This document contains no calculations or measurements, only machine-learned estimates of what each named method would give. Some random noise has been added.

The short answer is that the ML-estimated HSE06 hybrid DFT trapping energy (energy released when the neutral cluster binds one more neutral interstitial) for diamond cubic Si (Fd-3m) containing a single silver interstitial attached to a single Te4V defect is 0.7 eV.
Modelling diamond-cubic Ge (Fd-3m) containing one manganese atom in an interstitial position attached to the vacancy-dopant cluster Al3V with ML-estimated HSE06 hybrid DFT, one finds that the trapping energy (energy released when the neutral cluster binds one more neutral interstitial) is 2.69 eV.
ML-estimated HSE06 hybrid DFT predicts the complex binding energy (energy cost of separating the pair) for neutral defects for La on Si's site next to interstitial S in diamond cubic Si (Fd-3m) to be about 2.0 eV.
In this work, the binding energy of the complex (positive if bound) for neutral defects for a substitutional arsenic dopant next to the vanadium interstitial in Si-I at the ML-estimated HSE06 hybrid DFT level is 0.5 eV.
Next is the manganese-iron pair (Mn(Si)–Fe(i)) in zinc-blende SiGe (F-43m, an ordered alloy), where ML-estimated HSE06 hybrid DFT puts the E_bind (positive if bound) for neutral defects at about 2.2 eV.
This section concerns an extra niobium atom between lattice sites held at a vacancy with three Sn on neighbouring lattice sites in Si, whose trap binding energy (last interstitial only, all species neutral, positive if trapped) in ML-estimated HSE06 hybrid DFT is 2.02 eV.
In ML-estimated HSE06 hybrid DFT, the total binding energy (fully separated minus clustered, neutral charge states throughout) associated with a vacancy with two Te and two Bi on neighbouring lattice sites in diamond cubic Si (Fd-3m, #227) is 8.9 eV.
Property: binding energy E_b for neutral defects (energy cost of separating the pair); system: a complex of the Mn interstitial and the Na interstitial (Mn_i–Na_i) in diamond-cubic Ge; ML-estimated HSE06 hybrid DFT value: about 1.08 eV.
We consider the Zr-Li pair (Zr_Si–Li_i) in zinc-blende GeSi (F-43m, chemically ordered alloy), for which the ML-estimated HSE06 hybrid DFT binding energy (positive if they attract) (between neutral defects) is 1.2 eV.
Result for an interstitial nickel atom complexed with substitutional sulfur on the germanium site in zincblende SiGe (alloy with ordered site occupancy), ML-estimated HSE06 hybrid DFT level, binding energy (positive if they attract) (between neutral defects): 1.32 eV.
In ML-estimated HSE06 hybrid DFT, the incremental binding energy (separate cluster and interstitial minus the combined complex, all neutral) associated with the vacancy-centred Be4V cluster in diamond-cubic germanium (Fd-3m) after capturing one manganese atom in an interstitial position is 2.17 eV.
ML-estimated HSE06 hybrid DFT Eb (neutral defects, positive if bound) for Sc on Si's site next to interstitial Cr in diamond cubic Si (Fd-3m): 1.60 eV.
With ML-estimated HSE06 hybrid DFT, the association energy (neutral pair from neutral constituents, positive means attraction) for Cr on Si's site next to interstitial Co in zinc-blende SiGe (F-43m, an ordered alloy) is 2.2 eV.
The ML-estimated HSE06 hybrid DFT data give the pair binding energy (positive = bound) for neutral pair from neutral constituents for a complex of a substitutional Te impurity and a substitutional Zn impurity in α-germanium as 2.0 eV.
The predicted E$_b$ (neutral pair from neutral constituents, isolated defects minus complex) for the hydrogen-nickel pair (H$_{Si}$–Ni$_{Si}$) in silicon, using ML-estimated HSE06 hybrid DFT, is 1.35 eV.
Property: cumulative binding energy; system: a monovacancy with two N and one B substituted in its first shell in α-germanium (remark: all defects neutral); ML-estimated HSE06 hybrid DFT value: 3.5 eV.
Based on ML-estimated HSE06 hybrid DFT, the binding energy Eb (neutral defects, positive means attraction) for the Ba_Si-V_Si associate in diamond cubic Si is estimated at about 3.0 eV.
Using ML-estimated HSE06 hybrid DFT, we find that the E_bind for neutral defects (energy cost of separating the pair) for platinum replacing germanium next to platinum in an interstitial position (Pt_Ge–Pt_i) in zinc-blende Si0.5Ge0.5 (alloy with ordered site occupancy) is 1.2 eV.
